Estimates for ideal, clean interfaces

Calculations on cubic YB₆(110) with a tetragonal MnGa(001) overlayer with estimated r2SCAN+rVV10 yield a work of separation of 3.67 J/m².
With estimated r2SCAN+rVV10, we obtain for pyrochlore-type La₂Zr₂O₇(110) with an α-SrTa₂O₆(001) overlayer a work of separation of 1.39 J/m².